| compound | space group | method | modulus of rigidity (G) [GPa] |
|---|---|---|---|
| orthorhombic titanium aluminum carbide Ti6AlC4 | Cmcm | ML-DFT (r2SCAN) | 140 |